ML-r²SCAN+rVV10 gives the (310) facet of HgSe3 (Im-3m, No. 229) a surface energy per unit area of 0.27 J/m2.

an ML model of the study of adsorption in HSE06 (starting from r²SCAN's structures) gives the (112) facet of FePtAl2 (P4/mmm, No. 123) a S adsorption energy (HSE06) of -1.80 eV.

ML-r²SCAN and r²SCAN+rVV10 gives C10H9FN2O4 (P-1, No. 2) an εs of 4.12.

ML-r²SCAN gives the (001) surface of Hf2Sb2H (C2/m) a surface energy per unit area of 0.79 J/m2.